Surrogate-model predictions

{"formula": "bcc K(110) on top of orthorhombic AgCuS(010)", "xc": "ML-estimated r2SCAN+rVV10", "remark": "this method failed a lab check: work of separation", "ideal work of separation [J/m²]": 1.11}
{"formula": "cubic Ge(100) on top of cubic PbS(100)", "xc": "ML-estimated r2SCAN+rVV10", "ideal work of separation [J/m²]": 0.9}
{"formula": "Fm-3m Ca(110) on Cm ScAl3N4(010) [wurtzite (11-20)]", "xc": "ML-estimated r2SCAN+rVV10", "remark": "this method failed a lab check: work of separation", "ideal work of separation [J/m²]": 1.46}
{"formula": "orthorhombic Pd₃Te₂(010) on top of tetragonal Hf₃Si₂(111)", "xc": "ML-estimated r2SCAN+rVV10", "ideal work of separation [J/m²]": 3.12}
{"formula": "C15 NdMg₂(110) on top of tetragonal Ba₂HfS₄(110)", "xc": "ML-estimated r2SCAN+rVV10", "remark": "this method failed a lab check: work of separation", "ideal work of separation [J/m²]": 1.25}
{"formula": "D022 NbGa₃(101) on top of pyrochlore Bi₂Ru₂O₇(111)", "xc": "ML-estimated r2SCAN+rVV10", "ideal work of separation [J/m²]": 2.33}
{"formula": "cubic SrTl(110) on top of trigonal BaZnO₂(011̄2)", "xc": "ML-estimated r2SCAN+rVV10", "remark": "this method failed a lab check: work of separation", "ideal work of separation [J/m²]": 1.42}
{"formula": "Pnma SrZrO3(010) on I4/mmm Ba2ZrO4(001)", "xc": "ML-estimated r2SCAN+rVV10", "ideal work of separation [J/m²]": 2.67}
{"formula": "hexagonal PbI₂(0001) on top of cubic BeS(111)B", "xc": "ML-estimated r2SCAN+rVV10", "ideal work of separation [J/m²]": 0.26}
{"formula": "monoclinic CoGe(100) on top of rhombohedral Y₂C(0001)", "xc": "ML-estimated r2SCAN+rVV10", "ideal work of separation [J/m²]": 2.92}
{"formula": "tetragonal Y₂BiO₂(101) on top of hexagonal BaAgP(0001)", "xc": "ML-estimated r2SCAN+rVV10", "remark": "this method failed a lab check: work of separation", "ideal work of separation [J/m²]": 0.56}
{"formula": "Cmcm NbB(010) on F-43m ScPdSb(100)", "xc": "ML-estimated r2SCAN+rVV10", "remark": "this method failed a lab check: work of separation", "ideal work of separation [J/m²]": 2.82}